formula	symmetry	case	method	remark	result
AgCs4I3	#229	(211) face	ML-r2SCAN	-	surface energy 0.14 J/m²
Pd3Zr2PbB8Bi	#156	-	ML-r2SCAN	-	formation energy -0.48 eV per atom
Sr on Ga2AsSb(110)	-	-	ML-r2SCAN	-	interface energy -2.41 J/m²
β-SiB3(110)/tetragonal ZnSnP2(110)	-	-	ML-r2SCAN+rVV10 with HSE06 band edges	-	valence offset (film less substrate) -0.42 eV
MnPtO4	I41md	(110) surface	ML-r2SCAN	-	surface energy 1.47 J/m²
Ca5Ag3/Si(001) metal-semiconductor junction	-	-	ML-r2SCAN	-	interface energy -0.15 J/m²
SnGaRe4	#187	(10-10) face	ML-r2SCAN	-	adsorption energy of O by r2SCAN -0.71 eV
CoBaO2	#13	-	ML-r2SCAN	-	bulk modulus 82 GPa
AlGaBi2	#74	-	ML-r2SCAN	-	formation energy 0.07 eV per atom
LiKSe	#62	-	ML-HSE06	-	electronic permittivity 3.74
In0.5Ga0.5As/GaP0.6875Sb0.3125 on InP(001)	-	-	ML-HSE06 with spin–orbit coupling	this method failed a lab check	hole barrier from the first layer into the second -0.27 eV
Fm-3m PbTe(100) on R3m GeTe(11-20), fit 2	-	-	ML-r2SCAN+rVV10 with HSE06 band edges	-	valence offset (film less substrate) -0.34 eV
Sc0.5Si0.5O0.7P0.7/GaN	-	-	ML-r2SCAN with hybrid band edges	a learned potential made the glass; this method failed a lab check	electron barrier 1.50 eV
TaAl9BPd3Ru	#8	single Ru ↔ B site swap, charge: 0	ML-r2SCAN	-	energy to exchange two nearby atoms 0.50 eV
In0.0625Ga0.9375As0.5Sb0.5/Al0.75Ga0.25As0.4375Sb0.5625 on In0.5625Ga0.4375P(110)	-	-	ML-HSE06 with spin–orbit coupling	this method failed a lab check	hole barrier from the first layer into the second 0.29 eV
Ni(100) contact to monolayer GeSe	-	-	ML-r2SCAN+rVV10 with HSE06 band edges	this method failed a lab check	electron barrier 0.80 eV
La(111) on a NaF(001) substrate	-	-	ML-r2SCAN+rVV10 with HSE06 band edges	-	electron barrier 1.92 eV
Ga12HfY3	#123	-	ML-r2SCAN	-	plasma frequency 5.95 eV
Rb2AgI3	R-3	-	ML-r2SCAN+rVV10	-	shear modulus 5.3 GPa
Zn8RbCsSb2Te6O32	#3	-	ML-r2SCAN	-	bulk modulus 111 GPa
Pd(111) contact to monolayer MoTe2	-	-	ML-r2SCAN+rVV10	-	unrelaxed work of separation 1.59 J/m²
amorphous 66TiO2·34HfO2	-	-	ML-r2SCAN+rVV10	a learned potential made the glass	formation energy -3.45 eV/atom
Ag2HgGeSeS3	Cm	-	ML-r2SCANh	-	static dielectric constant 13.3
GaIn5	#14	(010) face	ML-RPBE	-	work function 3.81 eV
HgNa8Te4	#123	silver substitutional on mercury, growth conditions most conducive to defect formation	ML-r2SCAN+rVV10 with HSE06 band edges	further charges may be stable	formation energy with Fermi level in mid gap 0.65 eV
MnLi3O3	#136	-	ML-r2SCAN	-	hole mass 11.8 m_e
cubic TmMg(100) contact on cubic BaO(100)	-	-	ML-r2SCAN+rVV10 with HSE06 band edges	this method failed a lab check; 4f levels left out	electron barrier -0.02 eV
NiAc2N	#63	(101) face	ML-LDA	-	surface energy 0.83 J/m²
Ga3Ni6VTi2	#194	-	ML-r2SCAN	-	shear modulus 73 GPa
ZrK2I2Br4	#12	-	ML-r2SCAN+rVV10	-	estimated band gap 2.52 eV
Al3V12Ge	#47	(111) face	ML-r2SCAN	-	work function 4.04 eV
ZnP3O7	#2	-	ML-r2SCAN+U and HSE06	-	electronic permittivity 2.73